In₂Ge₂O₇(110)/PbBr₂(001) heterostructure, fit 2 by ML-r2SCAN+rVV10 with HSE06 band edges => valence band offset ΔE_v (positive if lower in PbBr₂) -1.45 eV
BiFeO₃(112̄0)/KMgH₃(110) heterostructure by ML-r2SCAN+rVV10 with HSE06 band edges => valence band offset ΔE_v (positive if lower in KMgH₃) -0.30 eV
GaS(0001)/BeTe(110) heterostructure by ML-r2SCAN+rVV10 with HSE06 band edges => valence band offset ΔE_v (positive if lower in BeTe) -0.63 eV
P-3m1 La2O3(0001) on I-42d AgAlTe2(110) by ML-r2SCAN+rVV10 with HSE06 band edges => valence band offset ΔE_v (positive if lower in AgAlTe₂) -2.17 eV
R-3m KPrTe2(10-14) on Pnma SrTa2O6(100) by ML-r2SCAN+rVV10 with HSE06 band edges (remark: 4f levels left out) => valence band offset ΔE_v (positive if lower in SrTa₂O₆) 3.94 eV
Cs₂PtCl₆(110)/Ge(111) heterostructure by ML-r2SCAN+rVV10 with HSE06 band edges => valence band offset ΔE_v (positive if lower in Ge) -2.13 eV
hexagonal MoS₂(0001)/Zn₂SnO₄(100) [spinel (110)] heterostructure by ML-r2SCAN+rVV10 with HSE06 band edges => valence band offset ΔE_v (positive if lower in Zn₂SnO₄) 1.03 eV
P42/mnm MgSb2O6(100) on P42/mnm SnO2(100), fit 3 by ML-r2SCAN+rVV10 with HSE06 band edges => valence band offset ΔE_v (positive if lower in SnO₂) -0.03 eV
I4/mcm TlInSe2(211) on P42/mnm GeO2(100) by ML-r2SCAN+rVV10 with HSE06 band edges => valence band offset ΔE_v (positive if lower in GeO₂) 3.78 eV
Pnnm FeSe2(101) on Fm-3m MgO(100) by ML-r2SCAN+rVV10 with HSE06 band edges => valence band offset ΔE_v (positive if lower in MgO) 0.99 eV
InSb(110)/monoclinic Ga₂O₃(100) heterostructure by ML-r2SCAN+rVV10 with HSE06 band edges => valence band offset ΔE_v (positive if lower in Ga₂O₃) 3.22 eV
BaO(100)/KI(110) heterostructure by ML-r2SCAN+rVV10 with HSE06 band edges => valence band offset ΔE_v (positive if lower in KI) 1.21 eV